# Surrogate-model predictions for materials that may not exist

With ML-r²SCAN, we obtain for tetragonal Sr4As2Te (I-42d, No. 122) (T = 300 K) a lattice thermal conductivity (c) of 1.4 W/(m K).
Calculations on Sr2HfO4 (I4/mmm) (at 300 K) with ML-r²SCAN yield a lattice thermal conductivity (c) of 2.6 W/(m K).